Estimates for ideal, clean interfaces

According to estimated r2SCAN+rVV10, TiP₂S₆(100) on a magnesium selenide (100) substrate has an interfacial work of separation of 0.19 J m-2.
According to estimated r2SCAN+rVV10, SrAg₅(101̄0) on a Nb₂Se(100) substrate has an interfacial work of separation of 1.39 J m-2.
According to estimated r2SCAN+rVV10, bismuth(011̄2) on a cubic lanthanum(100) substrate has an interfacial work of separation of 2.29 J m-2.
According to estimated r2SCAN+rVV10, LaRh₂(100) on a SRO(100) substrate has an interfacial work of separation of 2.81 J m-2.
At the estimated r2SCAN+rVV10 level, Fm-3m ScS(100) on P63/mmc MnAs(10-10) shows an interfacial work of separation of 1.01 J m-2.
According to estimated r2SCAN+rVV10, CaIn₂P₂(0001) on a MgTe₂O₅(010) substrate has an interfacial work of separation of 0.94 J m-2.
At the estimated r2SCAN+rVV10 level, P42/mnm RuO2(100) on P-6m2 MoP(10-10) shows an interfacial work of separation of 2.22 J m-2.
According to estimated r2SCAN+rVV10, titanium monosilicide (001) on a CaMg₂Bi₂(0001) substrate (remark: this method failed a lab check: work of separation) has an interfacial work of separation of 1.25 J m-2.
At the estimated r2SCAN+rVV10 level, triiron aluminide (111) on a tantalum diboride (0001) substrate shows an interfacial work of separation of 4.23 J m-2.
According to estimated r2SCAN+rVV10, thulium oxysulfide (0001) on a strontium germanate (101̄) substrate has an interfacial work of separation of 0.79 J m-2.
At the estimated r2SCAN+rVV10 level, Pm-3m CsHgF3(110) on Fd-3m C(100) shows an interfacial work of separation of 2.13 J m-2.
According to estimated r2SCAN+rVV10, YMg(100) on a mercuric fluoride (110) substrate (remark: this method failed a lab check: work of separation) has an interfacial work of separation of 7.03 J m-2.
According to estimated r2SCAN+rVV10, Pmmn Cu3Sn(001) on R-3m MgAl2Se4(0001) (remark: this method failed a lab check: work of separation) has an interfacial work of separation of 0.27 J m-2.
At the estimated r2SCAN+rVV10 level, gallium fluoride (011̄2) on a strontium oxide (100) substrate shows an interfacial work of separation of 0.54 J m-2.
At the estimated r2SCAN+rVV10 level, iron(110) bonded to barium tungstate (101) (scheelite structure) (remark: this method failed a lab check: a work of adhesion's change between two substrates) shows an interfacial work of separation of 0.62 J m-2.
At the estimated r2SCAN+rVV10 level, LaPt₂(111) on a rhodium(111) substrate shows an interfacial work of separation of 3.83 J m-2.
At the estimated r2SCAN+rVV10 level, silver subfluoride (011̄1) on a lutetium monosulfide (100) substrate shows an interfacial work of separation of 2.38 J m-2.
According to estimated r2SCAN+rVV10, sodium lutetium sulfide (101̄4) on a zinc selenide (100) substrate has an interfacial work of separation of 0.82 J m-2.
According to estimated r2SCAN+rVV10, hexagonal gallium nitride (101̄0) on a Mg₃P₂O₈(011) substrate has an interfacial work of separation of 0.95 J m-2.
According to estimated r2SCAN+rVV10, Pbcn V2C(010) on P63/mmc NiAs(10-10) has an interfacial work of separation of 2.84 J m-2.
At the estimated r2SCAN+rVV10 level, Cmcm YGe3(021) on P63/mmc Co(10-10) shows an interfacial work of separation of 3.05 J m-2.
At the estimated r2SCAN+rVV10 level, P213 CoSi(100) on P4132 Mo3Al2C(100) shows an interfacial work of separation of 3.72 J m-2.
According to estimated r2SCAN+rVV10, TbHg(110) on a barium carbonate (101) substrate (remark: this method failed a lab check: work of separation) has an interfacial work of separation of 0.97 J m-2.
According to estimated r2SCAN+rVV10, P4/nmm CaHI(001) on F-43m GaP(111)B has an interfacial work of separation of 0.23 J m-2.